Surrogate-model predictions

With ML-estimated HSE06, we obtain for a N substitutional on C next to a Be interstitial in 4H-SiC (#186) a binding energy Eb (positive = bound) for EF = Ev + Eg/2 of -0.44 eV.
With ML-HSE06, we obtain for Cl on O's site next to Nb on Zr's site in monoclinic ZrO2 (P21/c) a binding energy Eb (positive = bound) for Cl(O)^+1 + Nb(Zr)^0 -> (Cl(O)–Nb(Zr))^+1 of 0.29 eV.
With ML-predicted HSE06, we obtain for a Si substitutional on Al next to a Co interstitial in θ-Al2O3 (remark: shallow levels aren't counted) a (+2/+1) defect level above the top of the valence band of 4.74 eV.
With ML-predicted HSE06, we obtain for an Al substitutional on Ge next to a Cl interstitial in rutile GeO2 (#136) (remark: shallow levels aren't counted) a (+1/0) defect level above the top of the valence band of 0.58 eV.
Calculations on P migration by the vacancy mechanism in HfO2 (P21/c) (monoclinic, on Hf's site, paired with a vacancy of Hf, charge -3) with ML-HSE06 yield a migration barrier of 5.04 eV.
With ML-estimated HSE06, we obtain for a N substitutional on O next to a missing Si atom in α-quartz SiO2 (remark: shallow levels aren't counted) a donor ionization energy (+1/0) of 4.93 eV.
Calculations on a Si substitutional on N next to a Cu interstitial in GaN with ML-HSE06 yield a binding energy Eb (positive = bound) for Si(N)^+2 + Cu(i)^+2 -> (Si(N)–Cu(i))^+4 of -0.01 eV.
With ML-HSE06, we obtain for a C substitutional on As next to a Ta substitutional on In in CuAu-I ordered In0.5Ga0.5As (#115) (compositionally ordered alloy) a binding energy Eb (positive = bound) for neutral defects of 1 eV.
Calculations on an As substitutional on Zr next to a F interstitial in ordered Hf0.5Zr0.5O2 (#7) (compositionally ordered alloy) with ML-HSE06 yield a binding energy Eb (positive = bound) for As(Zr)^+1 + F(i)^0 -> (As(Zr)–F(i))^+1 of 0.31 eV.
With surrogate HSE06, we obtain for a substitutional C atom next to a N interstitial in Ge a binding energy Eb (positive = bound) for C(Ge)^0 + N(i)^-1 -> (C(Ge)–N(i))^-1 of 0.96 eV.
With ML-HSE06, we obtain for a substitutional Pt atom next to a Mn interstitial in Si a binding energy Eb (positive = bound) for neutral defects of 1.57 eV.